Surrogate-model predictions

compound, space group, case, theory, remark, result
diamond cubic Si, Fd-3m, B on Si's site next to W on Si's site, ML-predicted hybrid DFT (HSE06), -, pairing energy for neutral defects (> 0 is attractive) 1.43 eV
orthorhombic HfO₂, Pca2₁, hafnium-site yttrium paired with hafnium-site silver, ML-predicted hybrid DFT (HSE06), -, pairing energy for Fermi level in the middle of the gap (> 0 is attractive) -0.34 eV
GaSb-I, -, nitrogen in an interstitial position paired with gallium-site beryllium, estimated hybrid DFT (HSE06), shallow levels aren't counted, (2−/0) CTL above the VBM 0.52 eV
α-GaN, -, nitrogen-site phosphorus paired with gallium-site sodium, ML-estimated hybrid DFT (HSE06), -, pairing energy for (Na_Ga-P_N)[4+] from Na_Ga[+] + P_N[+] + 2 h⁺ (> 0 is attractive) 3.53 eV
bixbyite In₂O₃, -, "vacancy-mediated phosphorus diffusion on the oxygen sublattice, 1- charge state", estimated hybrid DFT (HSE06), -, migration barrier 2.92 eV
3C-SiC, -, "vacancy-mediated tin diffusion on the silicon sublattice, 2- charge state", surrogate DFT (r2SCAN), -, migration barrier 3.7 eV
h-BN, P6₃/mmc, nitrogen-site carbon paired with boron-site arsenic, ML-estimated hybrid DFT (HSE06), -, pairing energy for (As_B-C_N)[0] from As_B[+] + C_N[−] (> 0 is attractive) 2.39 eV
β-Ga2O3, C2/m, Sr on Ga's site next to interstitial O, ML-hybrid DFT (HSE06), -, pairing energy for (Sr_Ga-Oᵢ)[−] from Sr_Ga[−] + Oᵢ[0] (> 0 is attractive) 0.48 eV
monoclinic InGaZnO₄, P2/m, "gallium-site silicon paired with antisite oxygen on the gallium sublattice, an ordered alloy", ML-hybrid DFT (HSE06), shallow levels aren't counted, (2+/3+) CTL above the VBM 0.25 eV
2H-WSe₂, P6₃/mmc, chlorine in an interstitial position paired with tungsten-site carbon, ML-estimated hybrid DFT (HSE06), -, pairing energy for Fermi level in the middle of the gap (> 0 is attractive) 1.58 eV
rutile TiO₂, -, "vanadium interstitial migration, 2+ charge state", ML-estimated hybrid DFT (HSE06), -, migration barrier 1.42 eV
wurtzite ZnO, -, hydrogen in an interstitial position paired with zinc-site boron, ML-hybrid DFT (HSE06), -, pairing energy for Fermi level at the valence band maximum (> 0 is attractive) 0.05 eV
α-Al₂O₃, -, potassium in an interstitial position paired with hydrogen in an interstitial position, surrogate hybrid DFT (HSE06), -, pairing energy for Fermi level at the conduction band minimum (> 0 is attractive) 0.26 eV
diamond-cubic Ge, -, "vacancy-mediated iron diffusion on the germanium sublattice, 2- charge state", ML-estimated DFT (r2SCAN), -, migration barrier 1.12 eV
baddeleyite (ZrO₂), -, native oxygen interstitial paired with oxygen-site sulfur, ML-hybrid DFT (HSE06), shallow levels aren't counted, (0/2+) CTL above the VBM 2.54 eV
rhombohedral perovskite LaAlO₃, -, aluminum-site carbon paired with lanthanum-site beryllium, estimated hybrid DFT (HSE06), shallow levels aren't counted, (4−/2−) CTL below the CBM 0.18 eV
HfZrO4, Pc, "W on Hf's site next to a vacancy of Zr, an ordered alloy", estimated hybrid DFT (HSE06), shallow levels aren't counted, (+/2+) CTL above the VBM 0.97 eV
zircon (ZrSiO₄), -, zirconium-site hafnium paired with zirconium-site copper, ML-hybrid DFT (HSE06), shallow levels aren't counted, (−/0) CTL below the CBM 5.63 eV
WC-type TaN, -, vacancy-mediated cadmium diffusion on the tantalum sublattice, estimated DFT (r2SCAN), -, migration barrier 3.28 eV
zinc-blende GaAs, -, hydrogen in an interstitial position paired with gallium-site lutetium, ML-predicted hybrid DFT (HSE06), shallow levels aren't counted, (−/+) CTL above the VBM 0.88 eV
ZB InP, -, indium vacancy paired with indium-site hafnium, ML-hybrid DFT (HSE06), shallow levels aren't counted, (0/+) CTL above the VBM 0.26 eV
alpha-quartz SiO2, P3221, Si on O's site next to interstitial Cu, surrogate hybrid DFT (HSE06), shallow levels aren't counted, (−/0) CTL above the VBM 4.98 eV
w-AlN, -, aluminum-site silicon paired with nitrogen-site arsenic, surrogate hybrid DFT (HSE06), -, pairing energy for neutral defects (> 0 is attractive) 0.48 eV
β-Si₃N₄, P6₃/m, sodium in an interstitial position paired with silicon-site cadmium, ML-predicted hybrid DFT (HSE06), shallow levels aren't counted, (−/0) CTL above the VBM 1.04 eV